Surrogate-model predictions

orthorhombic Ru₅Si₃(110)/cubic SrCl₂(110) junction by ML-r²SCAN+rVV10 (remark: this method failed a lab check: work of separation) -> interface separation energy 0.75 J m⁻²
cubic ScSe(100)/cubic Ge(100) junction by ML-r²SCAN+rVV10 (remark: this method failed a lab check: work of separation) -> interface separation energy 1.67 J m⁻²
cubic MgCu₂(111)/hexagonal MoS₂(0001) junction by ML-r²SCAN+rVV10 (remark: this method failed a lab check: work of separation) -> interface separation energy 0.97 J m⁻²
P21/m NbSe3(10-1) on R-3m PtCoO2(01-12) by ML-r²SCAN+rVV10 -> interface separation energy 0.63 J m⁻²
orthorhombic PtSi(100)/orthorhombic Sr₃P₄(110) junction by ML-r²SCAN+rVV10 (remark: this method failed a lab check: work of separation) -> interface separation energy 1.72 J m⁻²
cubic ScSe(100)/hexagonal NiSb(10-11) junction by ML-r²SCAN+rVV10 -> interface separation energy 1.8 J m⁻²
trigonal SiO₂(10-10)/rhombohedral KLaTe₂(0001) junction by ML-r²SCAN+rVV10 -> interface separation energy 0.94 J m⁻²
Fm-3m Ir(111) on P63/mmc BaAgSb(0001) by ML-r²SCAN+rVV10 (remark: this method failed a lab check: work of separation) -> interface separation energy 1.14 J m⁻²
rhombohedral PtCoO₂(0001)/orthorhombic Cu₃Sn(100) junction by ML-r²SCAN+rVV10 -> interface separation energy 4.8 J m⁻²
rhombohedral Sb(0001)/cubic AlSb(111)B junction by ML-r²SCAN+rVV10 (remark: this method failed a lab check: work of separation) -> interface separation energy 0.45 J m⁻²
I4/mcm Mo5Si3(100) on P4/mcc TaTe4(100) by ML-r²SCAN+rVV10 -> interface separation energy 1.67 J m⁻²
cubic HoRh(111)/cubic MgAu(111) junction by ML-r²SCAN+rVV10 -> interface separation energy 3.18 J m⁻²
cubic ZnGa₂O₄(100)/cubic RuS₂(100) junction by ML-r²SCAN+rVV10 -> interface separation energy 1.58 J m⁻²
Pt3Sn(111) on SiO2(110) (rutile structure) by ML-r²SCAN+rVV10 (remark: this method failed a lab check: a work of adhesion's change between two substrates) -> work of interfacial separation per unit area 0.63 J m⁻²
hexagonal HfB₂(0001)/cubic HgF₂(110) junction by ML-r²SCAN+rVV10 (remark: this method failed a lab check: work of separation) -> interface separation energy 5.49 J m⁻²
rhombohedral KLaTe₂(0001)/orthorhombic Si₂N₂O(100) junction by ML-r²SCAN+rVV10 -> interface separation energy 0.72 J m⁻²